amorphous La77Hf23 oxide / ML-r2SCAN+rVV10 (remark: a learned potential made the glass) / formation energy: -3.72 eV/atom
rhombohedral ordered YTe0.5S0.5 (space group No. 160) / ML-HSE06 / estimated band gap: 0.00 eV
CuTi2N3 (space group R-3m) / ML-r2SCAN+rVV10 / hole mass: 0.61 m_e
monoclinic Hf5Pt2Cu3In3Sn2 (space group No. 8) / ML-r2SCAN+rVV10 / bulk modulus: 135 GPa
tetragonal Sn4RhPt3 intermetallic (space group No. 123) / ML-r2SCAN / bulk modulus: 143 GPa
tetragonal cesium scandium fluoride CsScF4 (space group No. 123) / ML-r2SCAN / bulk modulus: 58 GPa
tetragonal calcium yttrium antimonide Ca3Y2Sb4 (space group No. 76), Ca_Y–Y_Ca double antisite, charge: 0 / ML-r2SCAN+rVV10 / energy to exchange two nearby atoms: 0.29 eV
Zn3Ni2Au (space group Fd-3m) / ML-r2SCAN (remark: without LO-TO splitting) / highest zone-center phonon frequency: 259 cm-1
KMgF3(100)/InVO4(010) heterojunction / ML-r2SCAN+rVV10 with HSE06 band edges / valence offset (film less substrate): -0.33 eV
amorphous Si80K12Zr8 oxide / ML-r2SCAN+rVV10 (remark: a learned potential made the glass) / density: 2.41 g/cm³
Ni(Sb) alloy at 650 K / ML-r2SCAN / free energy of segregation to grain boundaries: -0.74 eV
cubic nickel aluminum germanide Ni2AlGe (space group No. 225) / ML-r2SCAN / phonon-limited resistivity at 300 K: 15.2 μΩ cm